Wherever a method is named below, the value is a machine-learned estimate of what it would give, not a calculation or measurement. Some random noise has been added.

For the interface between Li(110) and ZrN(001) (rock salt structure) containing 13.4 S atoms per square nanometre (remark: this method has passed no lab check, and failed one on pairs that react), the work of separation expected from surrogate r2SCAN+rVV10 is about 0.63 J/m².
The short answer is that the surrogate r2SCAN work of separation for the Au(001)-on-rutile-type GeO2(100) interface carrying F at 5.3 atoms per nm² (remark: not checked against measurements) is 1.08 J/m2.
As for a layer of Ru(0001) on a substrate of Zr-ended aluminium diboride-type ZrB2(0001) with 1/3 ML of Cr sandwiched between them (remark: this method has passed no lab check, and failed one on pairs that react), the work of separation after relaxation with surrogate r2SCAN+rVV10 comes out at 4.0 J/m².
Evaluating the relaxed work of adhesion for Ta(110) on corundum-type Al2O3(11-20) with 0.60 ML of H trapped beneath the film (remark: this method failed a lab check: a work of adhesion's change between two substrates) with surrogate r2SCAN+rVV10 gives about 1.4 J/m2.
In the surrogate r2SCAN+rVV10 description of CuPd(110) in contact with tetragonal zirconia-type HfO2(101) across an interface containing 5.6 atoms/nm² of O (remark: this method failed a lab check: a work of adhesion's change between two substrates), the work of separation is 1.2 J/m2.
As for the interface between Ta(110) and Pd2Si(10-11) (Fe2P structure) containing B at 0.91 monolayer coverage (remark: not checked against measurements), the work of separation with surrogate r2SCAN comes out at 2.4 J/m².
As for an overlayer of Tl(0001) on molybdenum disilicide-type MoSi2(101) with an amount of Al equivalent to 1/4 ML at the buried interface (remark: not checked against measurements), the relaxed separation energy per unit area with surrogate r2SCAN comes out at 1.0 J/m2.
Using surrogate r2SCAN, we find that the impurity-modified work of separation for S-ended 211 MAX-type Ti2SC(0001) covered first with 0.83 ML of O and then with W(110) (remark: not checked against measurements) is about 0.2 J/m2.
Here the relaxed film-substrate work of separation for an overlayer of TiN(001) on polar orthorhombic hafnia-type HfO2(100) with F at 7.1 atoms per nm² at the buried interface (remark: not checked against measurements) is given by surrogate r2SCAN as 1.0 J/m2.
For a system consisting of an interface holding O impurities at 3.8e14 cm⁻² between TiN(001) and WC-ended ζ-Fe2N-type W2C(110) (remark: this method has passed no lab check, and failed one on pairs that react), the surrogate r2SCAN+rVV10 relaxed separation work (lower of the values for leaving the impurity on the film or on the substrate) is about 1.9 J/m².
Entry for a layer of Ag(111) on a substrate of Zr-ended aluminium diboride-type ZrB2(0001) with F at 0.44 monolayer coverage sandwiched between them (remark: this method has passed no lab check, and failed one on pairs that react): surrogate r2SCAN+rVV10 work of separation (relaxed separated slabs minus the joined interface, per unit area, with the impurity on its preferred side) = about 1.1 J/m2.
The surrogate r2SCAN+rVV10 number for the relaxed separation energy per unit area of the Sn(100)/rock salt-type ZrN(001) interface after the addition of S at 2/3 monolayer coverage (remark: this method has passed no lab check, and failed one on pairs that react) is about 0.8 J/m².
Going by surrogate r2SCAN, the relaxed interfacial work of separation for a film of AgMg(110) on bixbyite-type In2O3(110) with N at a coverage of 1/2 ML at the interface (remark: not checked against measurements) should be 1.56 J/m2.
Q: What is the surrogate r2SCAN+rVV10 work of adhesion (energy per area to part the interface into relaxed surfaces, leaving the impurity where the energy is lower) for the K(110)/Hf-ended HfB2(0001) (aluminium diboride structure) boundary decorated with F impurities at 6.3e14 cm⁻² (remark: this method has passed no lab check, and failed one on pairs that react)? A: 0.56 J/m2.
Going by surrogate r2SCAN+rVV10, the relaxed film-substrate work of separation for the W(110)/ZrC(001) (rock salt structure) stack with O at 0.83 monolayer coverage between the layers (remark: this method has passed no lab check, and failed one on pairs that react) should be 1.1 J/m2.
At the surrogate r2SCAN+rVV10 level, the separation energy per unit area (after relaxation, impurity kept on the side that minimizes the energy) for CoAl(110) bonded to Co-ended CoSi(111) (FeSi structure) with H at a coverage of 0.71 ML in between (remark: this method has passed no lab check, and failed one on pairs that react) is about 1.3 J/m².
The surrogate r2SCAN+rVV10 value of the film-substrate work of separation (including relaxation, with the impurity remaining on the surface where it is more stable) for a layer of Ga(010) on a substrate of ζ-Fe2N-type W2C(111) with a sheet density of 1.1e15 P atoms per cm² sandwiched between them (remark: this method has passed no lab check, and failed one on pairs that react) is about 1.48 J/m2.
For the relaxed work of adhesion of Pd(111) on baddeleyite-type ZrO2(111) with 1.0e15 C atoms per square centimetre trapped beneath the film (remark: not checked against measurements), surrogate r2SCAN yields 0.33 J/m².
